Surrogate-model predictions

ML-predicted r2SCAN+rVV10 predicts that cubic ZnS(110) covered by WB(001) (remark: this method failed a lab check: work of separation) has a work of separation of 1.1 J/m².

ML-predicted r2SCAN+rVV10 predicts that MgAl2C2(0001) covered by Li(100) (remark: this method failed a lab check: work of separation) has a work of separation of 1.1 J/m².

ML-predicted r2SCAN+rVV10 gives Rh(110) covered by VB(010) a work of separation of 5.4 J/m².

ML-predicted r2SCAN+rVV10 gives the Ta2O5(111)–Ni(001) interface (remark: this method failed a lab check: a work of adhesion's change between two substrates) a work of separation of 1.7 J/m².